{"formula": "trigonal In2Mg7N", "sg": "P-3m1, trigonal", "xc": "ML-DFT (r2SCAN)", "bulk modulus [GPa]": 53}
{"formula": "amorphous Si69B31 oxynitride with 5% N", "xc": "ML-r2SCAN+rVV10", "remark": "a learned potential made the glass", "density [g/cm³]": 2.1}
{"formula": "orthorhombic SrLa3Ir", "sg": "Imma, orthorhombic", "xc": "ML-DFT (r2SCAN)", "plasma frequency [eV]": 2.2}
{"formula": "β-(In0.125Ga0.875)2O3/β-AlGaO3 heterojunction grown on β-In0.25Ga1.75O3(−201)", "xc": "an ML model of a dielectric-dependent hybrid + spin-orbit coupling", "remark": "this method failed a lab check", "hole barrier from the first layer into the second [eV]": 0.2}
{"formula": "hexagonal Mg3Co", "sg": "P63cm, hexagonal", "xc": "ML-DFT (r2SCAN)", "bulk modulus [GPa]": 53}
{"formula": "amorphous Zn0.47W0.22Si0.16Ge0.15O1.75", "xc": "ML-DFT (r2SCAN)", "remark": "a learned potential made the glass", "static dielectric constant": 10}
{"formula": "amorphous B0.42C0.58 (1.991 g/cm3)", "xc": "ML-r2SCAN+rVV10", "remark": "a learned potential made the glass", "formation energy [eV/atom]": 0.4}
{"formula": "Pm-3m SrTiO3(110)/I4mm Pb2ZrTiO6(100) [perovskite (110)] stack, fit 2", "xc": "ML-r2SCAN+rVV10", "remark": "this method failed a lab check", "work of separation [J/m²]": 2.9}